# Estimates from a network trained on simulations for materials that may not exist (not calculations)

## strontium chromium cerium nitride (SrCrCeN4) (P21/m)
ML-DFT-r2SCAN results
energy separation between the two highest valence bands: 0.06 eV